Q: What does ML-r2SCAN with HSE06 band edges give for ZnO (0001̄) covered by Zr₂Ag (remark: this method failed a lab check)?
A: The electron barrier is -0.13 eV.

Q: What does ML-r2SCAN give for Si (001) covered by Hf₂Pd?
A: The interface energy is 0.20 J/m².

Task: estimate the ML-r2SCAN result for Pd₆NiNa (I4/m, No. 87).
Answer: shear modulus 43.9 GPa

Task: estimate the ML-r2SCAN result for AlGaAs₂ (001) covered by Pt₃Si.
Answer: interface energy 0.20 J/m²